* Cs$_{2}$AgCaBr$_{5}$ (Cmc2$_{1}$): ML-r2SCAN+rVV10 hole mass 3 m_e
* Cu$_{3}$Au(111) in contact with orthorhombic perovskite-type YAlO$_{3}$(001): ML-r2SCAN+rVV10 with HSE06 band edges electron barrier 3.7 eV